Approximate values: calculated results with some random noise added.

The entry for a Na-for-Zn substitution complexed with an O vacancy defect in ZnO records the approximate r2SCAN meta-GGA metastable (0/+) donor level above the valence band as about 1.5 eV.
Next is the Co Σ5(100) twist boundary co-doped with F (interstitial site 3), C (spacious substitutional site) and B (tight substitutional site), where approximate r2SCAN (Ansatz, mesh ang: 32) puts the per-defect segregation energy at about -1.08 eV.
Property: shift of the VBO and CBO (In$_{0.5}$Ga$_{0.5}$As − InP); system: Sb in place of As or P at the interface of In0.5Ga0.5As on InP(001) (1.43×10¹⁴ per cm²); approximate r2SCAN meta-GGA value: 0.0 eV.
Approximate r2SCAN meta-GGA | a W-for-Zr substitution in m-ZrO$_2$ | (0/+) donor level above the valence band | about 2.75 eV
